Estimates from a network trained on simulations for real and hypothetical materials (not simulated directly).

Calculations on antisite Cs on the N sublattice in Cs3KRe2N6 in C2/m with ML-DD-RSH-CAM (remark: further charges may be stable) yield a (+/0) thermodynamic transition level above the valence band edge of 2.59 eV.
With ML-r2SCAN with HSE06 band edges, we obtain for C on N's site in InAlN2 in Pna21 (remark: further charges may be stable) a (+/0) thermodynamic transition level above the valence band edge of 0.68 eV.
With ML-r2SCAN with HSE06 band edges, we obtain for Hf on Sm's site in Sm2Ti2O5S2 in I4/mmm (remark: further charges may be stable; 4f levels left out) a (+/0) thermodynamic transition level above the valence band edge of 1.95 eV.
Calculations on F on the H site in ZrH2S in R3m with ML-DD-RSH-CAM (remark: further charges may be stable) yield a (+/0) thermodynamic transition level above the valence band edge of 0.93 eV.
With ML-r2SCAN with HSE06 band edges, we obtain for an As monovacancy in Na2VO2(AsO4) in P-1 (remark: further charges may be stable) a (+/0) thermodynamic transition level above the valence band edge of 1.79 eV.
With ML-r2SCAN with HSE06 band edges, we obtain for Mg on the Li site in Li4UO5 in I4/m (remark: further charges may be stable) a (+/0) thermodynamic transition level above the valence band edge of 2.94 eV.
With ML-r2SCAN with HSE06 band edges, we obtain for K on the Ba site in BaY4Si5O17 in P2_1/m (remark: further charges may be stable) a (+/0) thermodynamic transition level above the valence band edge of 0.44 eV.
Calculations on interstitial Ga in Bi4TeSeO4 in C2/c with ML-r2SCAN+rVV10 with HSE06 band edges (remark: further charges may be stable) yield a (+/0) thermodynamic transition level above the valence band edge of 1.00 eV.
With ML-DD-RSH-CAM, we obtain for interstitial H in RuPS in P2_1/c (remark: further charges may be stable) a (+/0) thermodynamic transition level above the valence band edge of 0.78 eV.
Calculations on Cr on the Bi site in Bi3NbMoO8Cl4 in P2_1/m with ML-HSE06 (remark: further charges may be stable) yield a (+/0) thermodynamic transition level above the valence band edge of 0.83 eV.
Calculations on interstitial Ta in Cs2TaNiS4 in Fddd with ML-DD-RSH-CAM (remark: further charges may be stable) yield a (+/0) thermodynamic transition level above the valence band edge of 2.54 eV.
With ML-HSE06, we obtain for an O monovacancy in C15H21NO2 in P-1 (remark: further charges may be stable) a (+/0) thermodynamic transition level above the valence band edge of 0.92 eV.